README: all listed values are machine-learned estimates of what the stated method would give and should not be cited as calculations or measurements. Some random noise has been added.

The predicted neutral-pair binding energy for a single P atom replacing Si and a single P atom replacing Si in adjacent positions in the α-quartz SiO2 lattice, using ML-estimated HSE06, is 1.4 eV.
Result for the nearest-neighbour configuration of interstitial Co and Mg substituting for Al in wurtzite AlN, ML-estimated HSE06 level, complex binding energy (sum of the two neutral formation energies minus that of the neutral pair): about 4.9 eV.
The value we adopt for the ML-estimated HSE06 neutral-pair binding energy (positive when the pair is more stable than its separate neutral parts) of the O monovacancy in the first coordination shell of Ba at a site normally held by In in In2O3 (Ia-3) is about 3.57 eV.
With the ML-estimated HSE06 functional, the binding energy (neutral pair relative to its separate neutral parts, positive if bound) for the F interstitial in the first coordination shell of an interstitial Nb atom in rock-salt MgO works out to about 5.84 eV.
Using ML-estimated HSE06, we find that the neutral complex binding energy for the Ti_i defect and an interstitial C atom in adjacent positions in the hafnon, HfSiO4 lattice is about 4.59 eV.
Evaluating the pair binding strength (energy by which the neutral pair lies below its separate neutral constituents) for AlAs (F-43m) with Mo at an interstitial site sitting right next to an extra Nb atom between lattice sites with ML-estimated HSE06 gives 1.7 eV.
For the pair stabilization energy (energy saved by combining two neutral defects into a neutral complex) of the nearest-neighbour configuration of the O-on-P substitution and a single Sb atom replacing P in zinc-blende GaP, ML-estimated HSE06 yields 0.69 eV.
With the ML-estimated HSE06 functional, the defect-defect binding energy for the first-neighbour pair formed by Co at an interstitial site and C on the O sublattice in bixbyite Sc2O3 (remark: all defects neutral) works out to about 5.09 eV.
For the N interstitial with a single F atom replacing O as its nearest neighbour in HfO2 (P21/c), we find the ML-estimated HSE06 association energy (energy released on pairing, with all species neutral) to be about 3.0 eV.
